Surrogate-model predictions

Calculations on the Ta$_{2}$N(10-10) [P-31m]/IrGe(001) [Pnma] interface with ML-estimated r2SCAN+rVV10 yield a W$_{sep}$ of 3.77 J/m^2.

Calculations on the Al(100) [Fm-3m]/Ru$_{2}$B$_{3}$(10-12) [P6$_{3}$/mmc] interface with ML-estimated r2SCAN+rVV10 yield a W$_{sep}$ of 3.82 J/m^2.